Estimated by a model fitted to DFT

formula, method, remark, work of separation per unit area [J m-2]
P6422 TaSi2(0001) on Fm-3m SrF2(110), ML-predicted r2SCAN+rVV10, this method failed a lab check: work of separation, 0.97
Mg (10-10) deposited on GaGeTe (0001), ML-predicted r2SCAN+rVV10, this method failed a lab check: work of separation, 0.35
Pnma CaTiO3(010) on I-4 Cu2ZnSnS4(001), ML-predicted r2SCAN+rVV10, -, 1.18
PdAs2 (100) deposited on SrMg (100), ML-predicted r2SCAN+rVV10, -, 2.38
Nb3S4 (10-10) deposited on KAlF4 (001), ML-predicted r2SCAN+rVV10, this method failed a lab check: work of separation, 0.48
Ti3O (0001) deposited on cubic C (111), ML-predicted r2SCAN+rVV10, this method failed a lab check: work of separation, 6.89
RaF2 (111) deposited on YOF (0001), ML-predicted r2SCAN+rVV10, -, 1.03
Ti2AlC (0001) deposited on Cu3Au (111), ML-predicted r2SCAN+rVV10, -, 4.12
Co2MnSn (100) deposited on AlN (10-10), ML-predicted r2SCAN+rVV10, this method failed a lab check: work of separation, 2.8
Mg2Si (110) deposited on KLaO2 (0001), ML-predicted r2SCAN+rVV10, -, 0.25
MgPd (111) deposited on ZrIr3 (100), ML-predicted r2SCAN+rVV10, -, 3.78
Hf2Ge (112) deposited on Ti5Al2C3 (0001), ML-predicted r2SCAN+rVV10, -, 3.93
Pt2Si3 (0001) deposited on Ir2Si (001), ML-predicted r2SCAN+rVV10, -, 3.36
Ti3AlN (100) deposited on β-Co (111), ML-predicted r2SCAN+rVV10, -, 3.96
P4/mmm FePd(001) on P-3m1 ZrSe2(0001), ML-predicted r2SCAN+rVV10, this method failed a lab check: work of separation, 1.69
R3m NiS(02-21) on Pnma Ca3AsN(100), ML-predicted r2SCAN+rVV10, this method failed a lab check: work of separation, 1.23
Pm-3m VRh3(110) on P4/nmm SrTiN2(001), ML-predicted r2SCAN+rVV10, this method failed a lab check: work of separation, 2.37
P63/mmc PtSb(10-10) on Fm-3m ThO2(110), ML-predicted r2SCAN+rVV10, this method failed a lab check: work of separation, 0.97
MgB2 (10-11) deposited on ZrS3 (001), ML-predicted r2SCAN+rVV10, this method failed a lab check: work of separation, 1.02
BaO (100) deposited on TlCl (100), ML-predicted r2SCAN+rVV10, -, 0.36
F-43m ScPtSb(110) on Pnma La2TiO5(001), ML-predicted r2SCAN+rVV10, -, 1.48
SrSn (111) deposited on Mo (110), ML-predicted r2SCAN+rVV10, -, 2.4
CaBr2 (110) deposited on KLaTe2 (01-12), ML-predicted r2SCAN+rVV10, -, 0.53
SrNbO3 (101) deposited on RbF (100), ML-predicted r2SCAN+rVV10, this method failed a lab check: work of separation, 1.61